Wherever a method is named below, the value is a machine-learned estimate of what it would give, not a calculation or measurement. Some random noise has been added.

The film-substrate work of separation (including relaxation, with the impurity remaining on the surface where it is more stable) that ML-predicted r2SCAN assigns to Sb(0001) bonded to Si-ended W5Si3-type W5Si3(110) with 8.2e14 atoms/cm² of Mn in between (remark: not checked against measurements) is about 2.09 J/m².
What does ML-predicted r2SCAN give for the minimum segregation energy (interface minus semiconductor interior, at the most favourable site) of an interstitial H atom at the TaC/Si(110) interface (remark: an idealized interface)? -1.57 eV.
According to ML-predicted HSE06, the neutral binding energy (referenced to the two isolated neutral defects, positive if pairing is favoured) for Au at a site normally held by Si paired with O at a site normally held by Ge at nearest-neighbour distance in SiGe equals 1.58 eV.
The ML-predicted HSE06 prediction for the defect-pair binding energy (all species neutral, positive for attraction) of the nearest-neighbour configuration of one Bi atom in place of a host O atom and the Cl interstitial in fluorite CeO2 is about 3.18 eV.
In ML-predicted HSE06, the binding energy (energy released when two neutral defects form a neutral pair) associated with BeO (P63mc) with substitutional C on the O site sitting right next to an extra Pd atom between lattice sites is 6.2 eV.
